At the ML-r2SCAN+rVV10 level, orthorhombic Cs4TaIn5N8 (cesium tantalum indium nitride) (space group I222, orthorhombic) shows a B0 of 69 GPa.
At the ML-r²SCAN level, a neutral O vacancy in orthorhombic SmY7O12 (samarium yttrium oxide) (space group I2_12_12_1, orthorhombic) (O-rich) shows a defect formation energy of 7.0 eV.